Estimated by a model fitted to DFT

the α-Ga (111)/γ-Sr2GeSe4 (100) interface was studied in ML-estimated r2SCAN+rVV10 (remark: this method failed a lab check: work of separation), where its interfacial work of separation equals 0.6 J/m2.
the tetragonal W5Si3 (101)/tetragonal Ti5Se4 (100) interface was studied in ML-estimated r2SCAN+rVV10, where its interfacial work of separation equals 1.6 J/m2.